Machine-learning estimates, not calculations

surrogate HSE06 gives substitutional Ca on the Cd site as a nearest neighbour of Sr occupying one Cd site in cubic CdTe a neutral complex dissociation energy of -0.02 eV. surrogate HSE06 predicts that interstitial C in the first coordination shell of a single W atom replacing Al in wurtzite AlN (P63mc) has a binding energy of the complex formed via W_Al(+2) + C_i(0) → W_Al–C_i(+2) of 1.46 eV. ML-HSE06 predicts that Al in interstitial configuration [-1] in GeO2 (α-quartz) has a migration barrier of 1.54 eV. estimated HSE06 predicts that Sn in place of one Zr atom beside Hf in place of one Zr atom in monoclinic ZrO2 has a binding energy of the complex formed via Hf_Zr(0) + Sn_Zr(-2) → Hf_Zr–Sn_Zr(-2) of 0.01 eV. surrogate HSE06 gives the Fe interstitial next to one Mo atom in place of a host Ga atom in β-Ga2O3 (C2/m) a binding energy (positive if they attract) (Mo_Ga(+2) + Fe_i(+1) → Mo_Ga–Fe_i(+3)) of -0.71 eV. ML-estimated HSE06 gives a chromium atom occupying a silicon site paired with interstitial chromium in SiGe, ordered as zinc blende (the real alloy is random) a Fermi-level-dependent binding energy at mid-gap of 0.77 eV. ML-estimated HSE06 predicts that a complex of Ca replacing a La atom and interstitial Be in hexagonal La2O3 has a binding energy (positive if they attract) (Fermi level at mid-gap) of 0.65 eV. ML-estimated HSE06 predicts that Fe at a site normally held by Hf directly beside the Ag_Hf substitutional defect in polar orthorhombic HfO2 has a binding energy (positive if they attract) (Ag_Hf(-3) + Fe_Hf(-1) → Ag_Hf–Fe_Hf(-4)) of -0.26 eV. surrogate HSE06 gives a Sr atom occupying a Zr site paired with an extra, interstitial H atom in Hf0.5Zr0.5O2 in hafnia's polar orthorhombic form, with Hf and Zr in alternate (001) planes a binding energy evaluated at mid-gap of 0.49 eV. ML-estimated r2SCAN gives interstitial Zr atoms in the 0 charge state in Si (diamond-cubic) a migration barrier of 2.21 eV. surrogate HSE06 predicts that the C_O-Be_i complex in α-Al2O3 (R-3c) has a binding energy (positive if they attract) (C_O(+6) + Be_i(+2) → C_O–Be_i(+8)) of -3.09 eV. ML-predicted HSE06 gives Be at a site normally held by Ga with substitutional Fe on the Ga site as its nearest neighbour in zinc-blende GaAs a binding energy for Be_Ga(-1) + Fe_Ga(-1) → Be_Ga–Fe_Ga(-2) of -0.31 eV. ML-HSE06 gives the first-neighbour pair formed by a single F atom replacing O and substitutional Na on the Al site in rhombohedral LaAlO3 a fixed-charge binding energy (q = +1) of 0.7 eV. ML-HSE06 predicts that the As_O-Cu_i complex in α-quartz SiO2 (P3221) (remark: shallow levels aren't counted) has a ε(+2/+1) above the valence band maximum of 1.3 eV. estimated HSE06 predicts that a complex of the K_Zn substitutional defect and a single Zn vacancy at nearest-neighbour separation in InGaZnO4 (P2/m) (an ordered alloy) has a stabilization energy of the pair in K_Zn(-1) + v_Zn(+1) → K_Zn–v_Zn(0) of 1.6 eV. ML-predicted HSE06 predicts that the nearest-neighbour configuration of a single C atom replacing O and C on the Y sublattice in C-type Y2O3 has a binding energy for C_O(+6) + C_Y(+1) → C_O–C_Y(+7) of 1.33 eV. surrogate HSE06 predicts that the first-neighbour pair formed by an extra N atom between lattice sites and one Al atom in place of a host In atom in bixbyite In2O3 (Ia-3) has a binding energy (positive if they attract) (Al_In(0) + N_i(0) → Al_In–N_i(0)) of 0.55 eV. surrogate r2SCAN gives the interstitial Mn atom in the +1 charge state in SnO (P4/nmm) (tetragonal) an energy barrier for diffusion (excluding formation) of 0.69 eV. ML-predicted HSE06 predicts that Na at a Ga site beside As replacing a Ga atom in zinc-blende GaP has an association energy for As_Ga(+1) + Na_Ga(-2) → As_Ga–Na_Ga(-1) of 0.91 eV. ML-estimated HSE06 gives sulfur in place of one carbon atom next to a manganese atom at an interstitial site in diamond (C) a binding energy at E_F = mid-gap of 1.34 eV. surrogate r2SCAN predicts that the -4 state of Fe_Ti + V_Ti complex in TiO2 (rutile) has a rate-limiting migration barrier of 1.84 eV. ML-HSE06 gives the C_O-Co_i complex in zircon-type HfSiO4 (remark: shallow levels aren't counted) a ε(+4/+3) above the valence band maximum of 1.87 eV. surrogate HSE06 predicts that the nearest-neighbour configuration of O at a site normally held by C and the Pt_C substitutional defect in 4H-SiC has a binding energy (attraction positive) for O_C(+1) + Pt_C(-1) → O_C–Pt_C(0) of 1.98 eV. ML-estimated HSE06 predicts that interstitial Cr, q = +2 in MgO (Fm-3m) (rock-salt) has a migration barrier of 0.68 eV.